ML estimates for real and hypothetical materials (not calculations).

At the ML-r2SCAN meta-GGA level, neutral V_{Cu} in Cu2(NO4)F (space group C2/c, no. 15) (Cu-rich chemical potentials) shows an energy of formation of 2.9 eV.
At the ML-r2SCAN meta-GGA level, Sc2Hf2O5S2 (space group I4/mmm) (remark: without LO-TO splitting) shows a highest-frequency Γ mode without LO–TO splitting of 864 1/cm.
According to ML-r²SCAN+rVV10, a (3 0 -1) slab of AlB3O6 (aluminum metaborate) (space group P2_1/c, no. 14) has a surface energy γ of 0.6 J/m2.
According to ML-r2SCAN meta-GGA, CaDy3LuHf3N8 (space group C2, no. 5) (remark: 4f levels left out) has a predicted bandgap energy of 0.0 eV.